ML-DFT (r2SCAN) gives Cr4V3W (space group P4/mmm) an electrical resistivity at 300 K of 11.0 μΩ cm. ML-DFT (r2SCAN) gives CrNi3 (space group P-6m2) an electrical resistivity at 300 K of 22.7 μΩ cm. ML-DFT-PBEsol predicts that TiZn7 (space group P4/mmm) has an electrical resistivity at 300 K of 18.3 μΩ cm. ML-DFT (r2SCAN) predicts that CaLaNi2Au4 (space group I4/mmm) has an electrical resistivity at 300 K of 20.2 μΩ cm.